Estimates, from a fitted model

# ML-estimated bulk modulus [GPa]
Eu1 Rb1 Se2 [#166]: 36.5
B1 Ba2 O6 Ru1: 85
B15 K1: 163
Pb0.87Fe0.13O: 35.6
Bi1 Na2 O4: 52
Pd2Mo3O: 283
As3 Mg1: 44.4
Fe1 Nb1 O9 Pt1 Yb2: 171
H10 Sr2 Zn3: 35.7
Hg2Mo3N: 184
O3 Tb1 Ti1: 166
Pt0.1Ru0.9: 312
Ce1 Ge3 S9 Tb1: 45.7
Ge1 Ir1 Mo3 Os4: 336
F5 Ru1 Xe1: 13.1
C6 Cu2 K2 N6 O3 S6: 12.8